Estimated by a model fitted to DFT

According to ML-predicted r2SCAN+rVV10, the PdSi(111)/Pd(111) interface (remark: this method has passed no lab check, and failed one on pairs that react) has a W_sep of 3.73 J/m².
At the ML-predicted r2SCAN+rVV10 level, the MgSiN2(100)/V(110) interface (remark: this method failed its lab check) shows a W_sep of 2.97 J/m².
At the ML-predicted r2SCAN+rVV10 level, CuTe(001)/V3Ge(111) shows a W_sep of 2.32 J/m².
At the ML-predicted r2SCAN+rVV10 level, SrZrN2(10-14)/BeS(110) shows a W_sep of 1.03 J/m².
According to ML-predicted r2SCAN+rVV10, the α-silicon nitride-structured Si3N4(10−10)/CuAu(101) interface (remark: this method failed its lab check) has a W_sep of 1.88 J/m².
At the ML-predicted r2SCAN+rVV10 level, NbP(001)/VTc(100) shows a W_sep of 4.59 J/m².
At the ML-predicted r2SCAN+rVV10 level, ZrRu(100)/LaRu2(111) shows a W_sep of 3.21 J/m².
At the ML-predicted r2SCAN+rVV10 level, Rh(110)/Sn(100) shows a W_sep of 3.72 J/m².